Estimated by a model fitted to DFT

hexagonal NiAs(101̄1) grown on orthorhombic MoP₂(010) by ML-estimated r2SCAN+rVV10 => work per unit area to separate the interface into two free surfaces 1.95 J/m²
trigonal BaMg₂As₂(101̄1) grown on orthorhombic Y₃GaO₆(110) by ML-estimated r2SCAN+rVV10 => work per unit area to separate the interface into two free surfaces 1 J/m²
Pm-3m ScPd3(100) on I41/amd In2S3(001) by ML-estimated r2SCAN+rVV10 (remark: this method failed a lab check: work of separation) => work per unit area to separate the interface into two free surfaces 1.84 J/m²
bct In(101) grown on orthorhombic Mg₂SiO₄(100) by ML-estimated r2SCAN+rVV10 (remark: this method failed a lab check: work of separation) => work per unit area to separate the interface into two free surfaces 0.65 J/m²
hexagonal FeSn(0001) grown on cubic Ti₂C(111) by ML-estimated r2SCAN+rVV10 => work per unit area to separate the interface into two free surfaces 4.16 J/m²
orthorhombic K₂PtS₂(011) grown on cubic Ge(100) by ML-estimated r2SCAN+rVV10 => work per unit area to separate the interface into two free surfaces 0.45 J/m²
Pnma PtSi(100) on P63/mmc SrIn2P2(0001) by ML-estimated r2SCAN+rVV10 (remark: this method failed a lab check: work of separation) => work per unit area to separate the interface into two free surfaces 2.31 J/m²
stannite-type Cu₂CdSnTe₄(101) grown on rhombohedral BiI₃(011̄2) by ML-estimated r2SCAN+rVV10 => work per unit area to separate the interface into two free surfaces 0.36 J/m²